Rough figures, taken from calculations and perturbed at random

crystal, symmetry, system, functional, result
alpha-quartz SiO2, P3221, Al on Si's site next to Ga on Si's site, approximate HSE06, transition level above valence band (-1/-2) 3.36 eV
baddeleyite (ZrO2), -, nearest-neighbor Ga_{Zr}–F_{i} pair, approximate HSE06, transition level above valence band (0/-2) 1.86 eV
4H-SiC, #186, "diffusion of interstitial nickel, net charge 0", approximate r2SCAN, migration barrier (within the (0 0 1) plane) 2.15 eV
HfO2, Pca21, Ta on Hf's site next to interstitial H, approximate HSE06, binding energy (positive if they attract) (Fermi level at mid-gap) 0.14 eV
β-Ga2O3, C2/m, Li on Ga's site next to Sn on Ga's site, approximate HSE06, binding energy (positive if they attract) (Li_Ga(-1) + Sn_Ga(+1) → Li_Ga–Sn_Ga(0)) -0.02 eV
α-Al2O3, #167, nearest-neighbor Hf_{Al}–Zn_{Al} pair, approximate HSE06, transition level below conduction band (0/-1) 0.48 eV
diamond cubic Si, Fd-3m, Au on Si's site next to interstitial H, approximate HSE06, binding energy (positive if they attract) (between neutral defects) 1.72 eV